A fitted model's guesses for real and hypothetical materials:

BaSr2Po3 (space group P-3m1) by ML-r2SCAN+rVV10 and r2SCAN -> strongest infrared line's intensity 416 km/mol
Na3(TeO3)(OH) (space group P21/m) by ML-r2SCAN+rVV10 and r2SCAN -> strongest infrared line's intensity 604 km/mol
Ba2B2O5 (space group P21/c) by ML-r²SCAN -> strongest infrared line's intensity 1851 km/mol
Y3Si2Sb3Se16 (space group P-1) by ML-r2SCAN+rVV10 and r2SCAN -> strongest infrared line's intensity 936 km/mol
AgAlSiS4 (space group I-4) by ML-r2SCAN+rVV10 and r2SCAN -> strongest infrared line's intensity 1179 km/mol
KAlZnGaP3 (space group Ama2) by ML-r²SCAN -> strongest infrared line's intensity 617 km/mol
Al2Te5 (space group C2/m) by ML-r2SCAN+rVV10 and r2SCAN -> strongest infrared line's intensity 1017 km/mol
Mg2HfO4 (space group I4/mmm) by ML-r²SCAN -> strongest infrared line's intensity 2105 km/mol